ML-r2SCAN with HSE06 band edges predicts that Ni3Si on GaSb(001) (remark: this method failed a lab check) has a Schottky barrier height for electrons of 0.41 eV.

ML-r2SCAN with HSE06 band edges gives GaP(100) contacted by HfGe (remark: this method failed a lab check) a Schottky barrier height for electrons of 1.03 eV.

ML-r2SCAN with HSE06 band edges gives diamond(111) contacted by Hf$_5$Sn$_3$ (remark: this method failed a lab check) a Schottky barrier height for electrons of 4.02 eV.

ML-r2SCAN with HSE06 band edges gives H-terminated diamond(110) contacted by VP$_4$ (remark: this method failed a lab check) a Schottky barrier height for electrons of 4.91 eV.